Machine-learning estimates, not calculations

ML-predicted r2SCAN+rVV10 run on Pnma CaZrO3(010)/F-43m VFeSb(100) interface finished: work of interfacial separation = 1.73 J/m2
ML-predicted r2SCAN+rVV10 run on I4/mcm TiSb2(112)/P4/mmm MnIr(101) interface finished: work of interfacial separation = 2.77 J/m2
ML-predicted r2SCAN+rVV10 run on Pm-3m ZrIr3(110) on Pnma Sb2Se3(101) (remark: this method failed a lab check: work of separation) finished: work of interfacial separation = 2.87 J/m2
ML-predicted r2SCAN+rVV10 run on P42/mnm IrO2(110) on Fm-3m HoTe(100) finished: work of interfacial separation = 2.96 J/m2
ML-predicted r2SCAN+rVV10 run on Pm-3m NbIr3(111)/P42/mnm MoO2(100) interface finished: work of interfacial separation = 2.44 J/m2
ML-predicted r2SCAN+rVV10 run on Fd-3m LaMg2(110) on Pm-3m FeRh(100) finished: work of interfacial separation = 3.12 J/m2
ML-predicted r2SCAN+rVV10 run on Hf(0001) on Hf-ended SrHfO3(101) (orthorhombic perovskite structure) (remark: this method failed a lab check: a work of adhesion's change between two substrates) finished: work of separation (WoS) = 1.98 J/m2
ML-predicted r2SCAN+rVV10 run on P63/mmc Cd(10-10)/Cm InGa3N4(010) [wurtzite (11-20)] interface (remark: this method failed a lab check: work of separation) finished: work of interfacial separation = 1.27 J/m2
ML-predicted r2SCAN+rVV10 run on Fm-3m Ir(111)/P-3m1 Nd2O2Se(01-11) interface (remark: this method failed a lab check: work of separation) finished: work of interfacial separation = 1.52 J/m2
ML-predicted r2SCAN+rVV10 run on Pm-3n Mo3Si(110)/I-42d CdSnP2(110) interface (remark: this method failed a lab check: work of separation) finished: work of interfacial separation = 3.27 J/m2
ML-predicted r2SCAN+rVV10 run on Pm-3m Ti3AlN(111) on Fm-3m Au(111) finished: work of interfacial separation = 3.91 J/m2
ML-predicted r2SCAN+rVV10 run on P4/nmm PbClF(001)/Pm-3m SrTiO3(100) interface finished: work of interfacial separation = 0.65 J/m2
ML-predicted r2SCAN+rVV10 run on I4/mmm VNi3(001)/Fm-3m Ca(100) interface finished: work of interfacial separation = 2.36 J/m2
ML-predicted r2SCAN+rVV10 run on P42/mnm MoO2(100)/P6/mmm YbSi2(11-20) interface finished: work of interfacial separation = 1.22 J/m2
ML-predicted r2SCAN+rVV10 run on Fd-3m ZrMo2(100)/P63/mmc PtSn(10-10) interface finished: work of interfacial separation = 3.55 J/m2
ML-predicted r2SCAN+rVV10 run on Pm-3m ScPt3(100)/Cmcm CrB(111) interface finished: work of interfacial separation = 4.12 J/m2
ML-predicted r2SCAN+rVV10 run on R-3m MoB2(10-14)/P63/m Si3N4(10-10) interface (remark: this method failed a lab check: work of separation) finished: work of interfacial separation = 3.11 J/m2
ML-predicted r2SCAN+rVV10 run on Fm-3m Al(100) on P63/mmc TlInS2(0001) (remark: this method failed a lab check: work of separation) finished: work of interfacial separation = 0.33 J/m2
ML-predicted r2SCAN+rVV10 run on Ba(110)/La-terminated La2SiO5(010) (remark: this method failed a lab check: a work of adhesion's change between two substrates) finished: work of separation (WoS) = 0.78 J/m2
ML-predicted r2SCAN+rVV10 run on Pbcn W2C(010)/Pmc21 ScAlN2(010) [wurtzite (10-10)] interface (remark: this method failed a lab check: work of separation) finished: work of interfacial separation = 3 J/m2
ML-predicted r2SCAN+rVV10 run on Im-3m K(110)/Pm-3m TmTl(100) interface finished: work of interfacial separation = 0.97 J/m2
ML-predicted r2SCAN+rVV10 run on I4/mcm Ta2Ni(101)/Fm-3m CaS(100) interface (remark: this method failed a lab check: work of separation) finished: work of interfacial separation = 1.54 J/m2
ML-predicted r2SCAN+rVV10 run on Fd-3m YNi2(110)/C2/m TaTe2(20-1) interface finished: work of interfacial separation = 1.87 J/m2
ML-predicted r2SCAN+rVV10 run on C2/m TaAs2(10-1)/Pnnm CaBr2(010) interface (remark: this method failed a lab check: work of separation) finished: work of interfacial separation = 0.39 J/m2